By comparison, the ML-estimated lattice constant of tetragonal GdB2N2 [P4/mbm] is 5.179 Å.